Estimates, from a fitted model

For each compound: ML-estimated ε_0; ML-estimated bandgap [electron volts]; ML-estimated high-frequency dielectric constant; ML-estimated volume per atom [Å³]
Ca5Ta3NbO15 33, 4.15, 4.2, 12.6
CuGa0.5Al0.5Se2 (I-42d) 9, 2.10, 6.8, 22
CaSnGeO5 15, 4.44, 3.4, 12.7
Hg2ZnGe2O7 10, 3.09, 3.7, 13.6
SrMg3TiN4 16, 2.68, 5.3, 13.3
Pb0.1Sn0.9Se 90, 0.63, 21, 27
Dy3Sb5O12 13, 3.19, 4.3, 16.2
Sm2CoPbO6 18, 1.55, 5.1, 12.8
Sr2GdTaO6 (strontium gadolinium tantalate) 28, 4.66, 4.2, 14.3
V2Ga4Co3Cu2O16 10, 2.13, 4.1, 11.4
SrZn2H6 12, 3.60, 4.3, 11.2
Ag2CNSeClO4 7.1, 3.43, 3.4, 15.6
Ba2Ce0.018DyNb0.97P0.03O6.04 39, 3.74, 4.5, 15.1
Ba2TbTa0.6Nb0.4Pr0.018O6.04 (I4/m) 36, 3.91, 4.4, 15.3
Eu2S3O12 7.7, 3.35, 3.0, 13.4
NaV0.6Fe1.4O5 13, 1.32, 4.6, 12.3
SbTeHgSe2 47, 1.09, 15, 29
MgAlSiO4(OCs) 7.1, 6.96, 2.6, 14.2
BeV4O11 13, 1.88, 4.6, 12.9
Sr2Eu2Ta3O12 31, 2.79, 4.3, 13.7
LiAlSi1.3Ti0.7O6 13, 4.31, 3.2, 10.0
Ba3CaV2O9 15, 3.38, 3.8, 15.6
Ca4Zn2Cu2Ge5O18 11, 3.19, 3.1, 13.0
KNaGdTaO5 16, 4.57, 3.6, 14.8